Output of a DFT surrogate for known or invented materials:

ML-hybrid DFT (HSE06) run on PdIn₁₄TcO₂₄ [P2₁] finished: estimated smallest direct gap = 1.54 eV
ML-DFT (r2SCAN) run on SrLa₂CN₄ [Fmm2] finished: estimated smallest direct gap = 1.69 eV
ML-r2SCAN+rVV10 run on NbSb3O7 [P-1] finished: estimated smallest direct gap = 2.63 eV
ML-r2SCAN+rVV10 run on MgBe₂Te₃ [Cc] finished: estimated smallest direct gap = 2.78 eV